# Output of a DFT surrogate for real and hypothetical materials (not calculations)

The (001) surface of CdSnF4 (space group P-1, No. 2) (from the bulk band edges) was studied in ML-r2SCAN+U, where its ionisation energy equals 6.0 eV.

Within ML-r2SCAN+rVV10, C6H4FNO3 (space group P21/c, No. 14) is found to have an effective mass of a hole (m*_h) of 8 m_e.

Within ML-r2SCAN+D3, non-crystalline antimony-sulfur (39 at.% Sb and 61 at.% S) (remark: a learned potential made the glass) is found to have a ΔE_form of -0.2 eV atom⁻¹.

Within ML-r2SCAN+rVV10, a neutral vacant Sb site (Vac_Sb) in LuPdSb (space group P63/mmc, No. 194) (under antimony-rich conditions) is found to have a defect formation energy of 3.2 eV.

Within ML-HSE06+D3, LiCu2SbS4 (space group I-4) is found to have an estimated electronic band gap of 1.3 eV.

Sc3GeC (space group Cmcm, No. 63) was studied in ML-DFT-PBEsol, where its intrinsic resistivity at 300 K equals 47 uOhm cm.

Sr2VSbO6 (space group Cmc21, No. 36) was studied in ML-r2SCAN+U and HSE06, where its ε(0) equals 10.

Ti2GaN(0001) on a ThSi3(010) [Cmcm] substrate was studied in ML-r2SCAN+rVV10 (remark: this method failed a lab check), where its work of interfacial separation equals 4.9 J/m^2.